Calculated results with some random noise added

approximate HSE06 run on baddeleyite (ZrO2), complex formed by a Ta substitutional on Zr and a N substitutional on O finished: binding energy for N_O (q = -1) + Ta_Zr (q = 0) -> (N_O–Ta_Zr) (q = -1) (positive means attraction) = -0.08 eV
approximate HSE06 run on GaN, complex formed by a F substitutional on N and a F substitutional on N finished: binding energy for F_N (q = +2) + F_N (q = +2) -> (F_N–F_N) (q = +4) (positive means attraction) = -1.41 eV
approximate HSE06 run on GaAs, complex formed by a Ga monovacancy and a N substitutional on As (remark: v_Ga can rearrange into a lower defect) finished: binding energy for N_As (q = 0) + V_Ga (q = -3) -> (N_As–V_Ga) (q = -3) (positive means attraction) = 0.6 eV
approximate HSE06 run on theta-Al2O3 (C2/m), Si on Al's site next to a vacancy of Al (remark: the host may rearrange around Si_Al–v_Al(-1)) finished: binding energy for Si_Al (q = +1) + V_Al (q = -2) -> (Si_Al–V_Al) (q = -1) (positive means attraction) = 0.83 eV
approximate HSE06 run on monoclinic Ga2O3, complex formed by a Zr substitutional on Ga and a Fe substitutional on Ga finished: binding energy for neutral pair from neutral constituents (positive means attraction) = 1.42 eV
approximate r²SCAN run on TiO2 (P42/mnm), Mg migration by the interstitial mechanism, rutile, charge +2 finished: barrier to migration in the [0 0 1] direction = 0.06 eV
approximate HSE06 run on ZnO, complex formed by a S substitutional on O and a Mg substitutional on Zn finished: transition level ε(2+/0) measured down from the CBM = 2.88 eV
approximate HSE06 run on zinc-blende BAs (F-43m), vacancy-mediated Mg diffusion on the B sublattice, q = -4 (remark: The guest and the vacancy have formal charges of one sign, so they may repel, and be kept together only by the definition; The r2SCAN search in 216 sites also met a path whose top is at only about 3.3 eV; The program warned of excitonic_instability at the lowest form or on the highest hop, so an electronic state may not be the lowest; At the highest saddle the closed shell isn't the lowest electronic state; In r2SCAN a state with 2 unpaired electrons is lower at the lowest form or the saddle, and no path was calculated in it) finished: ΔEm for 3D migration = 3.84 eV
approximate HSE06 run on HfO2 (Pca21), N on O's site next to Sr on Hf's site finished: binding energy for N_O (q = -1) + Sr_Hf (q = -2) -> (N_O–Sr_Hf) (q = -3) (positive means attraction) = -1.4 eV
approximate HSE06 run on ZnTe, vacancy-mediated Cu diffusion on the Zn sublattice, q = -2, unpaired electrons: 1 (remark: At the lowest form or the saddle a carrier is only weakly bound, and spreads over much of the supercell) finished: ΔEm for 3D migration = 0.66 eV
approximate HSE06 run on InGaZnO4 (P2/m), complex formed by an interstitial F atom and a Hf substitutional on In, an ordered alloy (remark: Hf_In–F_i(+2) can rearrange into a lower defect; Hf_In–F_i can rearrange into a lower defect; F_i(+1) can rearrange into a lower defect; F_i can rearrange into a lower defect) finished: binding energy for Hf_In (q = +1) + F_i (q = +1) -> (Hf_In–F_i) (q = +2) (positive means attraction) = 0.24 eV
approximate HSE06 run on 4H-SiC, complex formed by an O substitutional on C and a C-on-Si antisite defect finished: transition level ε(2+/1+) measured from the VBM = 1.77 eV
approximate HSE06 run on InP, complex formed by an In monovacancy and a N substitutional on P (remark: N_P–v_In(+3) can rearrange into a lower defect; the host may rearrange around N_P–v_In(+3); N_P–v_In(+1) can rearrange into a lower defect; the host may rearrange around N_P–v_In(+1); N_P–v_In can rearrange into a lower defect) finished: transition level ε(3+/1+) measured from the VBM = 0.25 eV
approximate HSE06 run on C (Fd-3m), complex formed by substitutional S and substitutional S finished: transition level ε(1+/0) measured from the VBM = 3.45 eV
approximate HSE06 run on AlN, complex formed by a Zn substitutional on Al and a Ti substitutional on Al finished: transition level ε(0/1-) measured from the VBM = 3.68 eV
approximate HSE06 run on bixbyite In2O3, complex formed by an In monovacancy and a Si substitutional on In (remark: the host may rearrange around Si_In–v_In(+3); the host may rearrange around Si_In–v_In(+2)) finished: transition level ε(3+/2+) measured from the VBM = 0.28 eV
approximate r²SCAN run on bixbyite Y2O3 (Ia-3), interstitial P (P_i) diffusion, q = +5 (remark: r2SCAN's barrier changed by -0.50 eV from the smaller supercell to the larger, so it may not be converged in the cell's size) finished: ΔEm for 3D migration = 2.5 eV
approximate HSE06 run on ordered Hf0.5Zr0.5O2 (Pc), complex formed by a Si substitutional on Hf and a La substitutional on Zr, an ordered alloy finished: binding energy for La_Zr (q = -1) + Si_Hf (q = 0) -> (La_Zr–Si_Hf) (q = -1) (positive means attraction) = 0.33 eV
approximate HSE06 run on rutile GeO2 (P42/mnm), complex formed by a Ge monovacancy and a F substitutional on O (remark: F_O–v_Ge(+2) can rearrange into a lower defect; the host may rearrange around F_O–v_Ge(+2); a lower state of F_O–v_Ge(+2) may be missing; F_O–v_Ge(+1) can rearrange into a lower defect; the host may rearrange around F_O–v_Ge(+1); F_O–v_Ge can rearrange into a lower defect) finished: transition level ε(2+/1+) measured down from the CBM = 3.27 eV
approximate HSE06 run on β-Si3N4 (P63/m), complex formed by a Ge substitutional on Si and a Ge substitutional on Si finished: binding energy for neutral pair from neutral constituents (positive means attraction) = -0.17 eV
approximate HSE06 run on diamond cubic Si (Fd-3m), B on Si's site next to a vacancy of Si finished: transition level ε(1+/0) measured from the VBM = -0.46 eV
approximate HSE06 run on zinc-blende CdTe (F-43m), As on Te's site next to P on Te's site finished: binding energy for As_Te (q = -1) + P_Te (q = -1) -> (As_Te–P_Te) (q = -2) (positive means attraction) = -0.29 eV
approximate HSE06 run on alpha-quartz SiO2 (P3221), As on Si's site next to As on Si's site (remark: the host may rearrange around As_Si–As_Si(0)) finished: binding energy for As_Si (q = -1) + As_Si (q = +1) -> (As_Si–As_Si) (q = 0) (positive means attraction) = 1.72 eV
approximate HSE06 run on sinoite (Si2N2O), complex formed by a P substitutional on Si and a B substitutional on Si (remark: some electrons of B_Si–P_Si(-4) may be the host's own; B_Si–P_Si(-4) may not be converged; the host may rearrange around B_Si–P_Si(-4); some electrons of P_Si(-3) may be the host's own) finished: binding energy for B_Si (q = -1) + P_Si (q = -3) -> (B_Si–P_Si) (q = -4) (positive means attraction) = -0.86 eV